Estimates for ideal, clean interfaces

[ML-estimated r2SCAN+rVV10] R-3m NaTmS2(10-14) on Pnma CaZrO3(001): work of separation = 0.91 J/m²
[ML-estimated r2SCAN+rVV10] film of Au (110) on Rh (111): work of separation = 3.06 J/m²
[ML-estimated r2SCAN+rVV10] film of TlBr (100) on CaZrO3 (010): work of separation = 0.6 J/m²
[ML-estimated r2SCAN+rVV10] film of Nb6C5 (021) on Sb (01-15): work of separation = 1.49 J/m²
[ML-estimated r2SCAN+rVV10] film of LaRh2 (110) on Sn (110): work of separation = 2.83 J/m²
[ML-estimated r2SCAN+rVV10] film of YSe (100) on MgPd (110): work of separation = 1.26 J/m²
[ML-estimated r2SCAN+rVV10] film of ZrPtGe (001) on tetragonal GeO2 (110) (remark: this method failed a lab check: work of separation): work of separation = 1.25 J/m²
[ML-estimated r2SCAN+rVV10] film of SrHg (110) on SrTiN2 (001) (remark: this method failed a lab check: work of separation): work of separation = 0.72 J/m²
[ML-estimated r2SCAN+rVV10] film of Ta (110) on AuSn4 (110): work of separation = 2.87 J/m²
[ML-estimated r2SCAN+rVV10] Fm-3m InTe(100) on P63/mmc Sc2O2S(0001) (remark: this method failed a lab check: work of separation): work of separation = 0.33 J/m²
[ML-estimated r2SCAN+rVV10] Mo (110) coating on BeO (10−10) (remark: this method failed a lab check: a work of adhesion's change between two substrates): work of separation = 1.14 J/m²
[ML-estimated r2SCAN+rVV10] Im-3m V(110) on P-6m2 WN(10-10): work of separation = 5.01 J/m²